Estimates from a network trained on simulations for known or invented materials (not first-principles results):

Calculations on Rh(111) on MgGa2O4(001) (spinel structure) with ML-r2SCAN+rVV10 (remark: this method failed a lab check) yield an ideal work of separation of 1.1 J/m². With ML-r2SCAN+rVV10, we obtain for the rock salt-type TaC (110)/Pt (111) interface (remark: this method failed a lab check) an ideal work of separation of 4.9 J/m². Calculations on the orthorhombic perovskite-type NaTaO3 (120)/CoAl (110) interface with ML-r2SCAN+rVV10 (remark: this method failed a lab check) yield an ideal work of separation of 1.0 J/m². With ML-r2SCAN+rVV10, we obtain for the wurtzite-type GaN (10−10)/CuAu (101) interface (remark: this method failed a lab check) an ideal work of separation of 1.7 J/m². With ML-r2SCAN+rVV10, we obtain for Al3Sc(111) on Ni2Si(210) (Co2Si structure) (remark: this method failed a lab check) an ideal work of separation of 3.1 J/m². With ML-r2SCAN+rVV10, we obtain for the α-MoB-type MoB (110)/Bi (0001) interface (remark: this method failed a lab check) an ideal work of separation of 1.2 J/m². Calculations on the Al-terminated γ-LiAlO2-type LiAlO2 (101)/Fe (110) interface with ML-r2SCAN+rVV10 (remark: this method failed a lab check) yield an ideal work of separation of 1.9 J/m². With ML-r2SCAN+rVV10, we obtain for the B-terminated rhenium diboride-type ReB2 (0001)/CuPd (110) interface (remark: this method failed a lab check) an ideal work of separation of 3.0 J/m². With ML-r2SCAN+rVV10, we obtain for Ir(111) on MoSi2(110) (molybdenum disilicide structure) (remark: this method failed a lab check) an ideal work of separation of 5.1 J/m². With ML-r2SCAN+rVV10, we obtain for Ru(0001) on Y2O3(110) (bixbyite structure) (remark: this method failed a lab check) an ideal work of separation of 1.5 J/m². With ML-r2SCAN+rVV10, we obtain for CuAu(101) on LaOCl(001) (matlockite structure) (remark: this method failed a lab check) an ideal work of separation of 0.4 J/m². With ML-r2SCAN+rVV10, we obtain for the rutile-type SnO2 (100)/Ag (001) interface (remark: this method failed a lab check) an ideal work of separation of 1.0 J/m². Calculations on the delafossite-type PdCoO2 (01−11)/Re (0001) interface with ML-r2SCAN+rVV10 (remark: this method failed a lab check) yield an ideal work of separation of 3.1 J/m². With ML-r2SCAN+rVV10, we obtain for the CrB-type VB (111)/CuZn (110) interface (remark: this method failed a lab check) an ideal work of separation of 3.4 J/m². Calculations on the lithium niobate-type LiTaO3 (10−10)/Na (110) interface with ML-r2SCAN+rVV10 (remark: this method failed a lab check) yield an ideal work of separation of 0.7 J/m². With ML-r2SCAN+rVV10, we obtain for the ζ-Fe2N-type V2C (111)/CoAl (110) interface (remark: this method failed a lab check) an ideal work of separation of 3.4 J/m². Calculations on the CuAl2-type Ni2B (101)/Cu (001) interface with ML-r2SCAN+rVV10 (remark: this method failed a lab check) yield an ideal work of separation of 3.8 J/m². With ML-r2SCAN+rVV10, we obtain for the Ti-terminated 211 MAX-type Ti2AlC (0001)/Re (0001) interface (remark: this method failed a lab check) an ideal work of separation of 5.5 J/m². Calculations on the matlockite-type LaOBr (001)/Na (110) interface with ML-r2SCAN+rVV10 (remark: this method failed a lab check) yield an ideal work of separation of 0.2 J/m². With ML-r2SCAN+rVV10, we obtain for the Li-terminated γ-LiAlO2-type LiAlO2 (101)/TiN (001) interface (remark: this method failed a lab check) an ideal work of separation of 1.1 J/m². With ML-r2SCAN+rVV10, we obtain for Pt(001) on Ta2C(01−12) (anti-CdI2 structure) (remark: this method failed a lab check) an ideal work of separation of 5.1 J/m². With ML-r2SCAN+rVV10, we obtain for the CrB-type YSi (111)/Sb (0001) interface (remark: this method failed a lab check) an ideal work of separation of 0.9 J/m². With ML-r2SCAN+rVV10, we obtain for the olivine-type BeAl2O4 (100)/Ti (0001) interface (remark: this method failed a lab check) an ideal work of separation of 2.5 J/m². Calculations on the FeB-type ZrSi (210)/CuPd (110) interface with ML-r2SCAN+rVV10 (remark: this method failed a lab check) yield an ideal work of separation of 3.6 J/m². Calculations on the rock salt-type NaCl (001)/K (110) interface with ML-r2SCAN+rVV10 (remark: this method failed a lab check) yield an ideal work of separation of 0.2 J/m². Calculations on the matlockite-type LaOCl (001)/TiN (001) interface with ML-r2SCAN+rVV10 (remark: this method failed a lab check) yield an ideal work of separation of 0.3 J/m². Calculations on the TaN-terminated TaN (0001) (ε-TaN type)/AgMg (110) interface with ML-r2SCAN+rVV10 (remark: this method failed a lab check) yield an ideal work of separation of 2.1 J/m². Calculations on the GeO2 (0001) (quartz type)/Pb (001) interface with ML-r2SCAN+rVV10 (remark: this method failed a lab check) yield an ideal work of separation of 0.3 J/m². Calculations on the V-terminated cubic perovskite-type SrVO3 (001)/NiAl (110) interface with ML-r2SCAN+rVV10 (remark: this method failed a lab check) yield an ideal work of separation of 1.6 J/m². Calculations on the rock salt-type KCl (001)/Pt (111) interface with ML-r2SCAN+rVV10 (remark: this method failed a lab check) yield an ideal work of separation of 0.5 J/m². Calculations on the CuAl2-type W2B (101)/Ru (0001) interface with ML-r2SCAN+rVV10 (remark: this method failed a lab check) yield an ideal work of separation of 5.5 J/m². Calculations on the X2 oxyorthosilicate-type Y2SiO5 (001)/Fe (110) interface with ML-r2SCAN+rVV10 (remark: this method failed a lab check) yield an ideal work of separation of 1.3 J/m².